None of the values below was calculated or measured; each is a machine-learned estimate of what the named method would yield. Some random noise has been added.

Property: association energy for neutral defects (isolated defects minus complex); system: a complex of niobium on a lattice site and chromium at an interstitial site in α-germanium; ML-HSE value: 1.71 eV.
The entry for a complex of an adsorbed Au atom and one N atom in place of a host Mo atom at nearest-neighbour separation in 1L-MoTe2 records the ML-HSE binding energy (drop in energy from two distant neutral defects to one neutral pair) as 2.50 eV.
Based on ML-r²SCAN, the film-substrate work of separation (including relaxation, with the impurity remaining on the surface where it is more stable) for NaCl(110) (rock salt structure) coated with Pb(111), with B at an areal density of 7.3 nm^-2 at the boundary (remark: not checked against measurements) is estimated at about 0.04 J m⁻².
ML-HSE | Al_Sn-Auᵢ in α-tin monoxide (P4/nmm, no. 129) | pair binding energy (neutral pair from neutral constituents, positive = bound) | 0.9 eV
Entry for diamond-cubic Ge (No. 227) containing an interstitial Ni atom attached to a vacancy decorated with two As on adjacent substitutional sites: ML-HSE trap binding energy (last interstitial only, all species neutral, positive if trapped) = 3.06 eV.
System: the Na_Si-Ni_Ge complex in zincblende SiGe (an ordered alloy); functional: ML-HSE; binding energy Eb (neutral defects, positive if bound): 1.7 eV.
The ML-HSE binding energy (positive if they attract) (between neutral defects) for an O(i)-As(P) pair in zinc blende indium phosphide is 0.2 eV.
ML-r²SCAN puts the segregation energy (final minus initial energy as the dopant leaves the semiconductor interior for the best interface site) for the Hf interstitial at the junction of In0.8Nb0.2O1.7 and Si(001) (remark: an idealized interface; a learned potential made the glass) at -5.9 eV.
In ML-r2SCAN+rVV10, the work of separation after relaxation associated with the Ag(111)/HfO2(001) (baddeleyite structure) junction incorporating 1.2e15 O atoms per square centimetre (remark: this method failed a lab check: a work of adhesion's change between two substrates) is 1.18 J m⁻².
For the Cu(111)/Ni2Si(210) (Co2Si structure) stack with 6.4 F atoms per square nanometre between the layers (remark: not checked against measurements), we find the ML-r²SCAN relaxed separation work to be about 0.9 J m⁻².
For a system consisting of the Ti_i–S_O pair in wurtzite beryllium oxide, the ML-HSE binding energy (positive if they attract) (between neutral defects) is about 0.23 eV.
Applied to a niobium-on-zinc substitution adjacent to a phosphorus-on-zinc substitution (Nb_Zn–P_Zn) in cubic zinc selenide, ML-HSE gives the binding energy (positive if they attract) (between neutral defects) as about 1.0 eV.
Property: binding energy (positive if they attract) (between neutral defects); system: As on Ge's site next to interstitial Al in diamond-cubic Ge (Fd-3m); ML-HSE value: about 0.65 eV.
Question: For EuSi2 (ThSi2 type) on Si(110) with the Nb_i defect at the interface (remark: an idealized interface), what is the segregation energy (dopant energy at the best interface site minus that inside the semiconductor) in ML-r²SCAN? Answer: about -3.0 eV.
The ML-r²SCAN interfacial dopant segregation energy for an interface between Er5Si3 and SiGe(001) containing an extra Li atom between lattice sites (remark: an idealized interface) is -0.80 eV.
The value we adopt for the ML-r²SCAN relaxed separation work of a film of Pb(001) on RuSi(110) (caesium chloride structure) with 9.8 atoms/nm² of H at the interface (remark: not checked against measurements) is 0.3 J m⁻².
Method: ML-HSE; property: interstitial detachment energy (cost of moving the added interstitial far from the cluster, all species neutral); structure: a monovacancy with three Be substituted in its first shell in diamond cubic silicon (No. 227) after capturing Li at an interstitial site; value: 2.1 eV.
